Estimates for ideal, clean interfaces

According to ML-r²SCAN+rVV10, PaAs2(001) (P4/nmm) on TaSi2(10-10) (P6422) has an ideal work of separation (W_sep) of 1.97 J/m2. At the ML-r²SCAN+rVV10 level, Ba2Nb5O9(001) (P4/mmm) on YbHg(100) (Pm-3m) shows an ideal work of separation (W_sep) of 1.95 J/m2. At the ML-r²SCAN+rVV10 level, Pd13Te3(100) (Fd-3m) on BaHCl(001) (P4/nmm) (remark: this method failed a lab check: work of separation) shows an ideal work of separation (W_sep) of 0.7 J/m2. At the ML-r²SCAN+rVV10 level, C2/m CuAl(11-2) on Fm-3m Ir(111) shows an ideal work of separation (W_sep) of 4.46 J/m2.